Formula, Symmetry, System, Functional, Remark, Result
trigonal NiO₂, P3̄m1, H at an interstitial site (Hᵢ), ML-r2SCAN+rVV10 with HSE06 band edges, further charges may be stable, charge-state transition level (+/0) referenced to the VBM 1.72 eV
orthorhombic MgMn₈GaSi₆, Cmmm, -, ML-r²SCAN, -, heat of formation -0.23 eV/atom
C2/m Al2O3(100) on Fm-3m TiN(100), -, -, ML-r2SCAN+rVV10, this method failed a lab check, separation work 1.38 J/m2
Ni(001) on CaMoO₄(001), -, -, ML-r2SCAN+rVV10 with HSE06 band edges, -, n-type Schottky barrier 0.74 eV